Surrogate-model predictions

B13C2(0001) grown on ThP(100); ML-estimated r2SCAN+rVV10; work of separation 2.31 J m-2
In(101)/MoB(112); ML-estimated r2SCAN+rVV10 (remark: this method has passed no lab check, and failed one on pairs that react); work of separation 2.05 J m-2
Ir3Ge7(100) grown on NbPd3(001); ML-estimated r2SCAN+rVV10; work of separation 3.47 J m-2
tetragonal MoO2(100) grown on BiCuS2(001); ML-estimated r2SCAN+rVV10 (remark: this method failed a lab check: work of separation); work of separation 0.34 J m-2
P63/mcm Ti5Si3(10-11) on R-3m CaCN2(01-12); ML-estimated r2SCAN+rVV10 (remark: this method failed a lab check: work of separation); work of separation 1.31 J m-2
Ir(001) on ZnF2(100) (rutile structure); ML-estimated r2SCAN+rVV10 (remark: this method has passed no lab check, and failed one on pairs that react); work of separation 0.86 J m-2
P42/mnm IrO2(101) on Fd-3m HfMo2(110); ML-estimated r2SCAN+rVV10; work of separation 5.1 J m-2
Zn2PN3(100) grown on SrMg2Sb2(0001); ML-estimated r2SCAN+rVV10; work of separation 1.1 J m-2
HoMg(110) grown on Nb2AlC(0001); ML-estimated r2SCAN+rVV10; work of separation 3.18 J m-2
TmMg(100) grown on rhombohedral Al2O3(11-23); ML-estimated r2SCAN+rVV10 (remark: this method failed a lab check: work of separation); work of separation 2.47 J m-2
Pm-3m TbMg(100) on Im-3m Mo(100); ML-estimated r2SCAN+rVV10; work of separation 3.31 J m-2
P3121 AlPO4(0001) on R-3c TeO3(0001); ML-estimated r2SCAN+rVV10; work of separation 2.96 J m-2